Ag5Ba2BiS6 [C2/m, monoclinic]
functional: ML-HSE06 hybrid DFT
electronic dielectric constant: 7.04

Ga2AlTe3 [C2/m]
functional: ML-r2SCAN and r2SCAN+rVV10
electronic dielectric constant: 7.92

Cd3MgTe4 [P-4m2, tetragonal]
functional: ML-HSE06 hybrid DFT
electronic dielectric constant: 6.40

FeO6Sb2Y [P-31c, trigonal]
functional: ML-r2SCAN meta-GGA
electronic dielectric constant: 4.63

As2CsSe3 [Pnma, orthorhombic]
functional: ML-HSE06 hybrid DFT
electronic dielectric constant: 6.60

Al2Mg2N4Sr [Cm, monoclinic]
functional: ML-HSE06 hybrid DFT
electronic dielectric constant: 4.67

NaO8Tl3W2 [Pmna, orthorhombic]
functional: ML-r2SCAN meta-GGA
ε_∞ (r2SCAN): 3.80

CaSiS3 [P-1]
functional: ML-HSE06 hybrid DFT
electronic dielectric constant: 4.49